{"formula": "La(SeO3)Cl", "sg": "Pnma", "xc": "ML-r²SCAN", "total (electronic + ionic) dielectric constant": 10.1}
{"formula": "B2 RbCl", "xc": "ML-r2SCAN and r2SCAN+rVV10", "total (electronic + ionic) dielectric constant": 6.47}